Machine-learning estimates for real and hypothetical materials (not first-principles results).

## HfGeS2O10 (space group C2/c)
ML-r2SCAN+rVV10 results
predicted bandgap: 4.9 eV

## Nb2O13Te4 (space group Pc)
ML-r2SCAN meta-GGA results
predicted bandgap: 2.9 eV

## CoSi2 (111)/1L-phosphorene contact
ML-r2SCAN+rVV10 with HSE06 band edges results
remark: this method failed a lab check
φBn: 0.6 eV

## Ti2Sc14Sb3As8P5 (space group I212121)
ML-HSE06 hybrid DFT results
predicted bandgap: 0.0 eV

## CaLa2Cu (space group P4/mmm), (104) surface
ML-r2SCAN meta-GGA results
electron work function: 2.9 eV

## Ag2Mg4Ac (space group P42/mnm)
ML-r2SCAN meta-GGA results
predicted bandgap: 0.0 eV

## HgLi2SiTe3Se(001) slab (space group Cm)
ML-r2SCAN+rVV10 results
surface energy γ: 0.4 J/m2

## UTl3KO5(001) slab (space group Cm)
ML-r2SCAN meta-GGA results
surface energy γ: 0.2 J/m2

## Ti2CaO5 (space group Pbam), substitutional gold impurity at the titanium site
ML-HSE06 hybrid DFT results
remark: further charges may be stable
(0/1+) level relative to the valence band maximum: 1.2 eV

## Sc2Te3(001) slab (space group Fddd)
ML-r2SCAN meta-GGA results
valence band maximum below the vacuum level: 5.2 eV

## Pd12Hf2S7(10-10) slab (space group P-6)
ML-r2SCAN meta-GGA results
energy of fluorine adsorption with the regularized-restored SCAN (r²SCAN) functional: -1.3 eV

## ReAlO4(100) slab (space group C2/m)
ML-r2SCAN meta-GGA results
surface energy γ: 1.6 J/m2

## CdGa18P18S (space group R3), Br on S's site
ML-r2SCAN with HSE06 band edges results
remark: further charges may be stable
(0/1+) level relative to the valence band maximum: 2.1 eV

## RaMgO2 (space group R-3m)
ML-HSE06 hybrid DFT results
predicted bandgap: 3.1 eV

## film of crystalline Y3Ru on a-HfO2
ML-r2SCAN meta-GGA results
remark: a learned potential made the glass
ideal work of separation with unrelaxed surfaces: 3.8 J/m2

## SnTi3Sr2C6 (space group P-1)
ML-r2SCAN meta-GGA results
K0: 107 GPa

## SrB2O4(0001) slab (space group R-3m), from the bulk band edges
ML-HSE06 hybrid DFT results
valence band maximum below the vacuum level: 6.8 eV

## glassy Si0.49Na0.22Al0.22B0.07Ox
ML-r2SCAN+rVV10 results
remark: a learned potential made the glass
E: 59 GPa

## Ni5Ta4 (space group Immm)
ML-r2SCAN meta-GGA results
predicted bandgap: 0.0 eV

## CsO (011)/CdZnTe2 (100) [zincblende (110)] interface
ML-r2SCAN+rVV10 results
remark: this method failed a lab check
work of separation (WoS): 0.2 J/m2

## Al2Ir4Ta3Sb3 (space group P-43m)
ML-r2SCAN meta-GGA results
ε_elec from r2SCAN: 17

## Nb (space group Im-3m), dilute P solute
ML-r2SCAN meta-GGA results
E_sol relative to the pure solute element: -1.4 eV

## MoSiN3H(10-14) slab (space group R3m), from the bulk band edges
ML-HSE06 hybrid DFT results
valence band maximum below the vacuum level: 5.7 eV

## Ta4GeTe (space group P4/nmm)
ML-r2SCAN meta-GGA results
shear modulus G: 40 GPa